Estimates for ideal, clean interfaces

Compound & Functional & Remark & Result \\
\hline
K₂PtS₂(001) grown on CaS(100) & surrogate r2SCAN+rVV10 & - & interface separation energy 0.27 J m-2 \\
Pmn21 WTe2(001) on F-43m ZnSe(110) & surrogate r2SCAN+rVV10 & this method failed a lab check: work of separation & interface separation energy 0.23 J m-2 \\
Sb(0001) on TiN(001) (rock salt structure) & surrogate r2SCAN+rVV10 & this method has passed no lab check, and failed one on pairs that react & work of interfacial separation per unit area 0.71 J m-2 \\
Co₂FeGa(100) grown on Pt₂Si₃(0001) & surrogate r2SCAN+rVV10 & - & interface separation energy 3.52 J m-2 \\